Approximate values: calculated results with some random noise added.

The approximate HSE data give the pair binding energy for neutral pair from neutral constituents (positive means attraction) for $\mathrm{Cl_{O}}$-$\mathrm{Cl_{O}}$ in red copper oxide (Pn$\bar{3}$m) as 1.31 eV.
[approximate HSE] The pair binding energy for neutral pair from neutral constituents (positive means attraction) for $\mathrm{Al_{Hf}}$-$\mathrm{Sr_{Hf}}$ in hafnium(IV) oxide (Pca2$_1$) (remark: the host may rearrange around Al_Hf–Sr_Hf(0)) is about 1.69 eV.
With exchange and correlation described by approximate HSE, the pair binding energy for neutral pair from neutral constituents (positive means attraction) for $\mathrm{Al_{Hf}}$-$\mathrm{W_{Hf}}$ in ordered Hf$_{0.5}$Zr$_{0.5}$O$_2$ (Pc, ordered alloy phase) is 3.25 eV.
In approximate HSE, the pair binding energy for neutral pair from neutral constituents (positive means attraction) associated with $\mathrm{V_{O}}$-$\mathrm{H_{i}}$ in c-diindium trioxide (remark: the atom fills the vacancy) is about 0.8 eV.
In this work, the pair binding energy for neutral pair from neutral constituents (positive means attraction) for Ga on Al's site next to Zn on Al's site in wurtzite AlN (P63mc) at the approximate HSE level is 0.49 eV.
In this work, the pair binding energy for neutral pair from neutral constituents (positive means attraction) for $\mathrm{O_{N}}$-$\mathrm{V_{N}}$ in 2H-aluminium nitride at the approximate HSE level is about 2.12 eV.
What does approximate HSE give for the pair binding energy for neutral pair from neutral constituents (positive means attraction) of $\mathrm{Nb_{Ti}}$-$\mathrm{V_{O}}$ in anatase titanium(IV) oxide (I4$_1$/amd)? about -0.53 eV.
Approximate HSE puts the pair binding energy for neutral pair from neutral constituents (positive means attraction) for $\mathrm{Ga_{Si}}$-$\mathrm{Sn_{Si}}$ in c-elemental silicon at about 0.30 eV.
For $\mathrm{N_{O}}$-$\mathrm{Li_{i}}$ in wurtzite zinc monoxide, approximate HSE gives the pair binding energy for neutral pair from neutral constituents (positive means attraction) as 1.56 eV.
